amorphous Si82Y13Ta5 oxide
functional: ML-hybrid DFT (HSE06)
remark: a learned potential made the glass
predicted band gap including tail states: 5.76 eV

non-crystalline Si-Y-Ta-O (cation ratio Si:Y:Ta = 77:17:6)
functional: ML-DFT (r2SCAN)
remark: a learned potential made the glass
predicted band gap including tail states: 4.47 eV

non-crystalline Si₂₃.₄Ti₁₂.₁O₅₁.₆N₁₂.₉
functional: ML-DFT (r2SCAN)
remark: a learned potential made the glass
predicted band gap including tail states: 2.16 eV

non-crystalline Si₂₁.₅La₁₈.₃O₃₉.₇N₂₀.₅
functional: ML-DFT (r2SCAN)
remark: a learned potential made the glass
predicted band gap including tail states: 3.19 eV

non-crystalline yttrium aluminum silicon oxide (Y₀.₆Al₀.₂₇Si₀.₁₃O₁.₅₆₅)
functional: ML-DFT (r2SCAN)
remark: a learned potential made the glass
predicted band gap including tail states: 4.30 eV

non-crystalline Se-Te-Sc-Sb (34 at.% Te, 8 at.% Sc and 7 at.% Sb, balance Se)
functional: ML-r2SCAN+D3
remark: a learned potential made the glass
predicted band gap (tail states excluded): 1.10 eV

amorphous Ge41Ga3Si8Se48
functional: ML-r2SCAN+D3
remark: a learned potential made the glass
predicted band gap (tail states excluded): 1.49 eV

amorphous Sb33Si29Te38
functional: ML-hybrid DFT (HSE06)
remark: a learned potential made the glass
predicted band gap (tail states excluded): 1.37 eV

amorphous Si68La26Ti6 oxide
functional: ML-DFT (r2SCAN)
remark: a learned potential made the glass
predicted band gap including tail states: 3.78 eV

non-crystalline Ge-As-S-Si (30 at.% As, 20 at.% S and 12 at.% Si, balance Ge)
functional: ML-hybrid DFT (HSE06)
remark: a learned potential made the glass
predicted band gap (tail states excluded): 1.68 eV

non-crystalline Te-As-Sb (8 at.% As and 7 at.% Sb, balance Te)
functional: ML-r2SCAN+D3
remark: a learned potential made the glass
predicted band gap (tail states excluded): 0.85 eV

non-crystalline magnesium tantalum aluminum oxide (Mg₀.₄₅Ta₀.₃₄Al₀.₂₁O₁.₆₁₅)
functional: ML-DFT (r2SCAN)
remark: a learned potential made the glass
predicted band gap including tail states: 3.96 eV

non-crystalline S-Ge-As (18 at.% Ge and 16 at.% As, balance S)
functional: ML-hybrid DFT (HSE06)
remark: a learned potential made the glass
predicted band gap (tail states excluded): 3.03 eV

non-crystalline strontium magnesium aluminum silicon oxide (Sr₀.₃₅Mg₀.₂₉Al₀.₂₅Si₀.₁₁O₁.₂₃₅)
functional: ML-hybrid DFT (HSE06)
remark: a learned potential made the glass
predicted band gap including tail states: 4.73 eV

non-crystalline Si-Sc-Ti-O (cation ratio Si:Sc:Ti = 82:10:8)
functional: ML-hybrid DFT (HSE06)
remark: a learned potential made the glass
predicted band gap including tail states: 5.07 eV

non-crystalline Te-Sb-Ge-Ga-Se (24 at.% Sb, 22 at.% Ge, 16 at.% Ga and 9 at.% Se, balance Te)
functional: ML-hybrid DFT (HSE06)
remark: a learned potential made the glass
predicted band gap (tail states excluded): 1.40 eV

amorphous As88Y12 oxynitride with 22% N
functional: ML-hybrid DFT (HSE06)
remark: a learned potential made the glass
predicted band gap including tail states: 3.51 eV

non-crystalline silicon lanthanum titanium oxide (Si₀.₆₄La₀.₃₂Ti₀.₀₄O₁.₈₄)
functional: ML-DFT (r2SCAN)
remark: a learned potential made the glass
predicted band gap including tail states: 3.97 eV

non-crystalline Ga-Te-Si (30 at.% Te and 16 at.% Si, balance Ga)
functional: ML-hybrid DFT (HSE06)
remark: a learned potential made the glass
predicted band gap (tail states excluded): 1.69 eV

non-crystalline S-Sb-Ga-Ge (9 at.% Sb, 6 at.% Ga and 2 at.% Ge, balance S)
functional: ML-r2SCAN+D3
remark: a learned potential made the glass
predicted band gap (tail states excluded): 1.70 eV

non-crystalline Te-As-Se-Si-Sb (29 at.% As, 24 at.% Se, 9 at.% Si and 7 at.% Sb, balance Te)
functional: ML-r2SCAN+D3
remark: a learned potential made the glass
predicted band gap (tail states excluded): 1.34 eV

non-crystalline Si<sub>0.43</sub>Y<sub>0.37</sub>Sr<sub>0.2</sub>O<sub>0.82</sub>N<sub>0.53</sub>
functional: ML-hybrid DFT (HSE06)
remark: a learned potential made the glass
predicted band gap including tail states: 3.88 eV

non-crystalline silicon aluminum lanthanum oxide (Si₀.₄₈Al₀.₄₃La₀.₀₉O₁.₇₄)
functional: ML-DFT (r2SCAN)
remark: a learned potential made the glass
predicted band gap including tail states: 4.28 eV

non-crystalline S-Ge-Se (26 at.% Ge and 22 at.% Se, balance S)
functional: ML-hybrid DFT (HSE06)
remark: a learned potential made the glass
predicted band gap (tail states excluded): 2.89 eV